YAs contact to AlGaSb2 (110) / ML-r2SCAN / interfacial energy γ: 0.65 J m-2
V contact to ZnO (000-1) / ML-r2SCAN / interfacial energy γ: -2.80 J m-2
Ni2Ga3 contact to Ga2AsP (110) / ML-r2SCAN / interfacial energy γ: 1.16 J m-2
ScAl3 contact to InGaP2 (001) / ML-r2SCAN / interfacial energy γ: 0.20 J m-2
TiGa3 contact to AlAs (001) / ML-r2SCAN / interfacial energy γ: 1.07 J m-2
WNi4 on 4H-SiC(0001) / ML-r2SCAN / interfacial energy γ: 1.29 J m-2
Ca3Au contact to Si (111) / ML-r2SCAN / interfacial energy γ: -0.08 J m-2
Y5Sn3 contact to Si (001), with interfacial Al / ML-r2SCAN / interfacial energy γ: 0.19 J m-2
Mo2C on Si(110), with segregated S / ML-r2SCAN / interfacial energy γ: 0.94 J m-2
ReO3 contact to 6H-SiC (000-1) / ML-r2SCAN / interfacial energy γ: -3.14 J m-2
HfPt3 contact to AlAs (001) / ML-r2SCAN / interfacial energy γ: 0.87 J m-2
ScIn3 on InP(110) / ML-r2SCAN / interfacial energy γ: 0.31 J m-2
PdCoO2 contact to 6H-SiC (0001) / ML-r2SCAN / interfacial energy γ: -3.76 J m-2
ScZn contact to Cd2SeTe (110) / ML-r2SCAN / interfacial energy γ: -0.64 J m-2
Ni2Ge contact to Si (110), with interfacial In / ML-r2SCAN / interfacial energy γ: 0.48 J m-2
NbO contact to N-terminated diamond (111) / ML-r2SCAN / interfacial energy γ: 1.88 J m-2
Li contact to CdTe (110) / ML-r2SCAN / interfacial energy γ: -3.61 J m-2
PdSn contact to AlGaN2 (10-10) / ML-r2SCAN / interfacial energy γ: 2.00 J m-2
Ti5Ge3 contact to AlGaAs2 (001) / ML-r2SCAN / interfacial energy γ: 0.51 J m-2
Mo3Si contact to N-terminated diamond (111) / ML-r2SCAN / interfacial energy γ: 4.86 J m-2
YSn3 contact to SiGe (001) / ML-r2SCAN / interfacial energy γ: 0.35 J m-2
WN contact to AlAs (001) / ML-r2SCAN / interfacial energy γ: -1.37 J m-2
Er5Ga3 on CdS(0001) / ML-r2SCAN / interfacial energy γ: -2.68 J m-2
Zr3Au contact to 6H-SiC (000-1) / ML-r2SCAN / interfacial energy γ: 1.01 J m-2